Wherever a method is named below, the value is a machine-learned estimate of what it would give, not a calculation or measurement. Some random noise has been added.

With the ML-r2SCAN functional, the solute segregation energy (energy with the dopant at its preferred interface site less that with it in the semiconductor) for the Cr interstitial at the Si(111) face beneath a layer of BeAu (relaxed from COD 1510595) (remark: an idealized interface) works out to -2.16 eV.
The ML-r2SCAN value of the solute segregation energy (energy with the dopant at its preferred interface site less that with it in the semiconductor) for an interface between HfB2 (AlB2 type) and Si(001) containing the N_Si substitutional defect (remark: an idealized interface) is -3.7 eV.
As for one F atom in an interstitial position at the plane of contact between amorphous Sc0.6La0.4O1.5 and Si(001) (remark: an idealized interface; a learned potential made the glass), the segregation energy (negative when the best interface site is more stable than a site inside the semiconductor) with ML-r2SCAN comes out at -1.8 eV.
Checked the ML-r2SCAN interface segregation energy for the SrSi (relaxed from COD 1538529)/SiGe(110) interface with interstitial Pt (remark: an idealized interface) and got -2.7 eV.
In the case of interstitial Ru placed at the amorphous Sc2O3-on-Si3Ge(001) interface (remark: an idealized interface; a learned potential made the glass), the segregation energy (energy change on moving the dopant from inside the semiconductor to its most stable interface site) from ML-r2SCAN is -0.9 eV.
